# Output of a DFT surrogate for materials that may not exist

Calculations on La3Sn7 on GaAs(001) with ML-r2SCAN yield a γ_int of -0.07 J m-2.
Calculations on the (203) surface of Nb3Mo2Au (space group P4/mmm) with ML-r2SCAN yield an electron work function of 4.18 eV.
Calculations on ScRu8B7 (space group Pm-3m, No. 221) with ML-revTPSS yield an estimated energy band gap of 0.00 eV.
With ML-r2SCAN, we obtain for NdGdO2(O2) (space group Cm) (temperature: 300) a direction-averaged phonon thermal conductivity of the isotopically pure crystal at room temperature from the Boltzmann transport equation with r2SCAN of 10.9 W m⁻¹ K⁻¹.
Calculations on Rh2Ni3Zn (space group P6_3/mmc, No. 194) with ML-r2SCAN yield a plasma frequency of 4.39 eV.
With ML-r2SCAN+rVV10, we obtain for cubic Ca3AsN an estimated energy band gap of 1.10 eV.
Calculations on 1L-arsenene contacted by Sn(101) with ML-r2SCAN+rVV10 with HSE06 band edges (remark: this method failed a lab check) yield an electron barrier height of 0.70 eV.
With ML-r2SCAN+rVV10 with HSE06 band edges, we obtain for a Zr5Si3(10-10)/CuPN2(110) Schottky contact (remark: this method failed a lab check) an electron barrier height of 1.95 eV.
Calculations on the (0001) surface of Li3V3O8 (space group P-3m1) with ML-r2SCAN+U+rVV10 yield a VBM depth below vacuum of 5.13 eV.
With ML-r2SCAN, we obtain for ZnO(000-1) covered by YAs a γ_int of -1.83 J m-2.
Calculations on PbMgGeS4 (space group I-4, No. 82) with ML-HSE06 yield a high-frequency dielectric constant of 5.89.
With ML-r2SCAN, we obtain for the (21-30) surface of Ti2Al (space group P63/mmc) an electron work function of 4.08 eV.
Calculations on amorphous Zr46Co45Ta9 oxynitride with 50% N with ML-r2SCAN+rVV10 (remark: a learned potential made the glass) yield a formation energy per atom of -1.95 eV atom⁻¹.
Calculations on ordered AlZnCuTe1.5Se1.5 (space group P6_3/mmc, No. 194) with ML-r2SCAN yield an estimated energy band gap of 0.85 eV.
Calculations on HfW3Sb4 (space group Pm-3m) with ML-HSE06 yield an estimated energy band gap of 0.00 eV.
Calculations on amorphous Si74La17Ta9 oxynitride with 15% N with an ML model of a learned potential yield a ρ of 3.63 g/cc.
With ML-r2SCAN, we obtain for Ta4AlAs4 (space group I4/m, No. 87) an estimated energy band gap of 0.00 eV.
Calculations on Cu2ZnSiSe3S (space group Cm, No. 8) with ML-r2SCAN yield a direction-averaged phonon thermal conductivity of the isotopically pure crystal at room temperature from the Boltzmann transport equation with r2SCAN of 5.6 W m⁻¹ K⁻¹.
Calculations on La5Au5C2S3O5 (space group Imm2, No. 44) with ML-r2SCAN yield a conduction-band effective mass of 0.57 m₀.
Calculations on Ca3Ir2In (space group P4/mmm, No. 123) with ML-r2SCAN yield a plasma frequency of 5.34 eV.
Calculations on Ba3HfV2O9 (space group C2) with ML-r2SCAN+U yield an effective mass of holes of 4.7 m₀.
Calculations on the (110) face of LiMgRhGa (space group F-43m, No. 216) with ML-r2SCAN yield an electron work function of 3.92 eV.
Calculations on AlN(000-1) covered by CuTe with ML-r2SCAN yield a γ_int of 1.88 J m-2.
Calculations on Sc2Te2Se (space group R-3m) with ML-HSE06+D3 (remark: without LO-TO splitting) yield a top zone-centre optical mode of 282 cm-1.